| Formula | Space group | System | Method | Remark | Result |
|---|---|---|---|---|---|
| Ca6TeSe5 | C2/m | - | ML-HSE06 | - | formation enthalpy -2.16 eV per atom |
| Mg4Pd3Ga | P4/mmm | - | ML-r²SCAN | - | formation enthalpy -0.58 eV per atom |
| ZrO$_{2}$(100) [P4$_{2}$/nmc]/HgF$_{2}$(110) [Fm$\bar{3}$m] heterojunction | - | - | ML-r2SCAN+rVV10 with HSE06 band edges | - | valence band discontinuity ΔE$_{v}$ (positive if higher in ZrO$_{2}$) 0.74 eV |
| BaSr$_{2}$Ga$_{9}$Mo$_{2}$ (121) surface | Immm | - | ML-r²SCAN | - | E$_{vac}$ − E$_{F}$ 3.46 eV |
| In$_{x}$Ga$_{1-x}$As (x = 0.25)/In$_{x}$Al$_{1-x}$As (x = 0.1875) heterostructure, pseudomorphic on InP(001) | - | - | ML-HSE06+SOC | this method failed a lab check | conduction band discontinuity ΔE$_{c}$ (positive if higher in In$_{0.1875}$Al$_{0.8125}$As) 0.71 eV |
| In(101) [I4/mmm] deposited on ThS$_{2}$(011) [Pnma] | - | - | ML-r2SCAN+rVV10 with HSE06 band edges | this method failed a lab check | φ$_{Bn}$ -0.03 eV |
| a-Hf$_{0.56}$La$_{0.38}$Sr$_{0.06}$O$_{1.75}$ | - | - | ML-r2SCAN with HSE06's shift | a learned potential made the glass; this method failed a lab check | estimated E$_{g}$ (Tauc) 5.44 eV |
| Sr$_{3}$Mg$_{2}$V$_{3}$Se$_{4}$O$_{7}$ | P6$_{3}$ | - | ML-r2SCAN+U | without LO-TO splitting | highest Γ-point phonon frequency 854 cm⁻¹ |
| AgTaO3 | Pnma | - | ML-r²SCAN | - | electron band mass 0.51 m₀ |
| GeZnF6 | R-3 | - | ML-r²SCAN | - | hole effective mass 4.2 m₀ |
| Cs6GaBi3 | P21/m | - | ML-r2SCAN+rVV10 | - | hole effective mass 1.77 m₀ |
| La$_{2}$Sn$_{5}$ deposited on Ge(111) | - | - | ML-r2SCAN with HSE06 band edges | this method failed a lab check | φ$_{Bn}$ 0.51 eV |
| La$_{2}$O$_{2}$Se | I4/mmm | point defect Ti$_{La}$ | ML-HSE06 | further charges may be stable | transition level ε(+1/0) measured from the VBM 1.67 eV |
| a-Al$_{0.17}$Sb$_{0.83}$ (density 2.515 g/cm³) | - | - | ML-r2SCAN+rVV10 | a learned potential made the glass | energy of formation 0.15 eV per atom |
| a-AlSiLaO$_{x}$N$_{y}$ (Al:Si:La = 52:37:11, O:N = 77:23) | - | - | an ML model of a learned potential | - | mass density ρ$_{m}$ 3.33 g cm⁻³ |
| Rb$_{2}$Gd$_{4}$Fe$_{4}$S$_{9}$ | P$\bar{1}$ | - | ML-r²SCAN | without LO-TO splitting | highest Γ-point phonon frequency 349 cm⁻¹ |
| Ga$_{4}$GeP$_{3}$ | P$\bar{4}$3m | - | ML-r2SCAN+rVV10 | - | ħω_p 3.64 eV |
| a-In$_{0.11}$Sb$_{0.08}$Se$_{0.81}$ | - | - | ML-r2SCAN with HSE06's shift | a learned potential made the glass; this method failed a lab check | estimated E$_{g}$ (Tauc) 1.24 eV |
| amorphous Te39Pb34Zr15Al12 oxide | - | - | ML-r2SCAN+rVV10 | a learned potential made the glass | modulus of elasticity in tension 42.2 GPa |
| Dy$_{2}$Y$_{6}$Fe$_{20}$Si$_{6}$N$_{3}$ | Fdd2 | - | ML-r²SCAN | - | ħω_p 1.54 eV |
| beta-W | - | dilute Sc solute | ML-r²SCAN | - | solution energy referenced to the solute's elemental chemical potential 0.52 eV |
| Ta$_{2}$C(10$\bar{1}$0) [P$\bar{3}$m1] deposited on ZnS(110) [F$\bar{4}$3m] | - | - | ML-r2SCAN+rVV10 with HSE06 band edges | this method failed a lab check | φ$_{Bn}$ 1.06 eV |
| Ag$_{3}$NbTe$_{2}$Se$_{2}$ | Cmm2 | point defect Li$_{i}$ | an ML model of the study of a defect (r2SCAN, against HSE06's band edges) | further charges may be stable | E$_{form}$ (mid-gap Fermi level, growth conditions favoring the defect) 1.06 eV |
| amorphous Ti61Zr25Al14 oxide | - | - | ML-r²SCAN | a learned potential made the glass | static relative permittivity ε$_{r}$ 24.9 |